This document contains no calculations or measurements, only machine-learned estimates of what each named method would give. Some random noise has been added.

The ML-HSE06 value of the trap binding energy (last interstitial only, all species neutral, positive if trapped) for the Ti_i defect attached to a single As4V defect in α-germanium is 2.1 eV.
The ML-HSE06 functional places the neutral-interstitial binding energy for the defect in diamond-cubic germanium made by adding interstitial Ag to a vacancy with four C on neighbouring lattice sites at about 3.7 eV.
For the Eb (neutral defects, isolated defects minus complex) for the (In_Si + Zr_Si) complex in zinc blende Si0.5Ge0.5 (F-43m, no. 216, ordered mixed crystal), the ML-HSE06 value is about 0.46 eV.
We report the ML-HSE06 binding energy of the added interstitial for a single InV defect in germanium after capturing interstitial Zn (remark: all defects neutral) as 3.6 eV.
In ML-HSE06, the interstitial binding energy (relative to the existing neutral cluster and a distant neutral interstitial, positive if bound) associated with a dopant-vacancy complex of composition N2V in diamond cubic Si (Fd-3m, no. 227) with the Na_i defect attached is about 3.7 eV.
Q: What is the ML-HSE06 complex binding energy (positive means attraction) for neutral pair from neutral constituents for a substitutional C atom complexed with a substitutional Sr atom in diamond-cubic Ge? A: about 1.02 eV.
We report the ML-HSE06 complex binding energy for neutral defects (energy released on pairing) for a F interstitial next to an O interstitial in germanium as about 0.96 eV.
In this work, the binding energy E_b (isolated defects minus complex) for neutral defects for Ca on Ge's site next to interstitial Zn in zinc-blende SiGe (F-43m, an ordered alloy) at the ML-HSE06 level is 2.8 eV.
Method: ML-HSE06; property: Eb (positive if bound) for neutral pair from neutral constituents; structure: the Fe–Bi complex (FeSi–BiSi) in zinc-blende SiGe (modeled as an ordered alloy); value: 1.6 eV.
System: nickel at an interstitial site adjacent to manganese at an interstitial site in diamond-cubic germanium (Fd-3m, #227); functional: ML-HSE06; pair binding energy for neutral pair from neutral constituents (positive if bound): 1.3 eV.
At the ML-HSE06 level, the stepwise interstitial binding energy for the Pd interstitial bound to a cluster of three In substituted next to a vacancy in diamond cubic Si (remark: all defects neutral) is 2.09 eV.
ML-HSE06 pair binding energy (neutral defects, energy released on pairing) for interstitial Li next to interstitial Nb in diamond-cubic Ge (Fd-3m): 0.42 eV.
The entry for a single Zn3V defect in diamond cubic silicon (Fd-3m, No. 227) after capturing interstitial Zr records the ML-HSE06 incremental binding energy (separate cluster and interstitial minus the combined complex, all neutral) as 2.3 eV.
In ML-HSE06, the binding energy (positive if they attract) (between neutral defects) associated with an interstitial ruthenium atom neighboring rhenium at a substitutional site in diamond cubic elemental silicon (Fd-3m) is 2.20 eV.
In the ML-HSE06 description of a niobium–chromium defect pair (Nb_Ge–Cr_i) in Ge, the binding energy (positive if they attract) (between neutral defects) is about 1.79 eV.
